{"formula": "La-Al-O glass (cation ratio La:Al = 53:47)", "xc": "ML-r2SCAN+rVV10", "remark": "a learned potential made the glass", "gravimetric density [g cm⁻³]": 5.05}
{"formula": "titanium bismuth oxide glass (Bi/(Ti+Bi) = 0.46)", "xc": "ML-r2SCAN+rVV10", "remark": "a learned potential made the glass", "gravimetric density [g cm⁻³]": 6.55}
{"formula": "LaZrON glass (29.6 at.% La, 14.6 at.% Zr, 20.1 at.% O and 35.7 at.% N)", "xc": "ML-r2SCAN+rVV10", "remark": "a learned potential made the glass", "gravimetric density [g cm⁻³]": 5.93}
{"formula": "SiBMgON glass (24.7 at.% Si, 9.7 at.% B, 4.2 at.% Mg, 47.9 at.% O and 13.5 at.% N)", "xc": "ML-r2SCAN+rVV10", "remark": "a learned potential made the glass", "gravimetric density [g cm⁻³]": 2.38}